Machine-learning estimates, not calculations

## β-NaN₃(011̄2) covered by fcc Cu(111)
estimated r2SCAN+rVV10 results
remark: this method failed a lab check: work of separation
ideal work of separation (W_sep): 0.5 J/m2